Estimated by a model fitted to DFT

TiH2(112) (I4/mmm)/Pd3B(001) (Pnma) interface by ML-estimated r2SCAN+rVV10 => separation work 2.88 J/m2
Fm-3m DyH2(111) on Fd-3m ZrMo2(100) by ML-estimated r2SCAN+rVV10 => separation work 2.6 J/m2
P63/m Nb3S4(10-10) on P63/mmc Ti2InN(0001) by ML-estimated r2SCAN+rVV10 => separation work 2.99 J/m2
BaSnO3(100) (Pm-3m)/NdS2(010) (P21/c) interface by ML-estimated r2SCAN+rVV10 => separation work 1.24 J/m2
F-43m GaN(110) on C2/c SrAl4O7(001) by ML-estimated r2SCAN+rVV10 => separation work 1.44 J/m2
AlO2H(100) (Pnma)/AlTaO4(001) (Pbcn) interface by ML-estimated r2SCAN+rVV10 => separation work 2.09 J/m2
P63/mmc Mo2GaC(0001) on P4/mbm YB4(100) by ML-estimated r2SCAN+rVV10 => separation work 3.28 J/m2
interface between RuAl(110) and ZrSi(210) by ML-estimated r2SCAN+rVV10 (remark: this method has passed no lab check, and failed one on pairs that react) => ideal work of separation (W_sep) 3.67 J/m2
Ta2C(01-11) (P-3m1)/PdF4(100) (Fdd2) interface by ML-estimated r2SCAN+rVV10 (remark: this method failed a lab check: work of separation) => separation work 5.85 J/m2
P4/mbm Nb3B2(100) on Immm Li2PdO2(011) by ML-estimated r2SCAN+rVV10 (remark: this method failed a lab check: work of separation) => separation work 2.2 J/m2
P-3m1 NiTe2(0001) on Fm-3m HfC(100) by ML-estimated r2SCAN+rVV10 => separation work 0.96 J/m2
TiIr3(110) (Pm-3m)/LaSeF(10-10) (P63/mmc) interface by ML-estimated r2SCAN+rVV10 (remark: this method failed a lab check: work of separation) => separation work 1.09 J/m2
In(101) (I4/mmm)/ZrRu(110) (Pm-3m) interface by ML-estimated r2SCAN+rVV10 => separation work 2.5 J/m2
interface between Ni(111) and KBr(110) by ML-estimated r2SCAN+rVV10 (remark: this method failed a lab check: a work of adhesion's change between two substrates) => ideal work of separation (W_sep) 0.52 J/m2
B(11-20) (R-3m)/Ca2SiO4(100) (Pnma) interface by ML-estimated r2SCAN+rVV10 => separation work 2.92 J/m2
Zr2Ni(101) (I4/mcm)/Cu(110) (Fm-3m) interface by ML-estimated r2SCAN+rVV10 => separation work 3.66 J/m2
Ti5Si4(001) (P41212)/CdBr2(0001) (P63mc) [4H polytype] interface by ML-estimated r2SCAN+rVV10 (remark: this method failed a lab check: work of separation) => separation work 0.65 J/m2
Ag3Sn(100) (Pmmn)/TbMg(110) (Pm-3m) interface by ML-estimated r2SCAN+rVV10 => separation work 2.03 J/m2
Ti2Se(010) (Pnnm)/TbPO4(100) (I41/amd) interface by ML-estimated r2SCAN+rVV10 (remark: this method failed a lab check: work of separation) => separation work 1.52 J/m2
Pm-3m Ti3AlN(110) on I41/amd Mo2N(001) by ML-estimated r2SCAN+rVV10 => separation work 4.75 J/m2
Pt3Ge(101) (I4/mcm)/Cr(100) (Im-3m) interface by ML-estimated r2SCAN+rVV10 => separation work 3.91 J/m2
TiAl(101) on HfSi(111) (FeB structure) by ML-estimated r2SCAN+rVV10 (remark: this method has passed no lab check, and failed one on pairs that react) => ideal work of separation (W_sep) 3.08 J/m2
LaAlO3(110) (Pm-3m)/BN(110) (F-43m) interface by ML-estimated r2SCAN+rVV10 => separation work 1.87 J/m2
MgAu(100) (Pm-3m)/Sr3GeO(010) (Pnma) interface by ML-estimated r2SCAN+rVV10 (remark: this method failed a lab check: work of separation) => separation work 1.21 J/m2
CuPd(110) on Mo-ended Mo3Si(110) (A15 structure) by ML-estimated r2SCAN+rVV10 (remark: this method has passed no lab check, and failed one on pairs that react) => ideal work of separation (W_sep) 4.14 J/m2
Ge2ON2(110) (Cmc21)/K3P(0001) (P63/mmc) interface by ML-estimated r2SCAN+rVV10 => separation work 1.69 J/m2
MnSb(10-11) (P63/mmc)/Ni2In3(01-11) (P-3m1) interface by ML-estimated r2SCAN+rVV10 => separation work 1.83 J/m2
interface between TiAl(101) and ScB2(10−11) by ML-estimated r2SCAN+rVV10 (remark: this method has passed no lab check, and failed one on pairs that react) => ideal work of separation (W_sep) 3.17 J/m2
Ir4Si5(001) (P21/m)/InSe(0001) (R3m) interface by ML-estimated r2SCAN+rVV10 (remark: this method failed a lab check: work of separation) => separation work 0.59 J/m2
CuAu3(100) (Pm-3m)/BaS(100) (Fm-3m) interface by ML-estimated r2SCAN+rVV10 (remark: this method failed a lab check: work of separation) => separation work 1.02 J/m2
Fm-3m TiN(100) on Fd-3m LiGa(111) by ML-estimated r2SCAN+rVV10 => separation work 1.16 J/m2
Ir2P(110) (Fm-3m)/Zr5Ge3(10-10) (P63/mcm) interface by ML-estimated r2SCAN+rVV10 => separation work 4.46 J/m2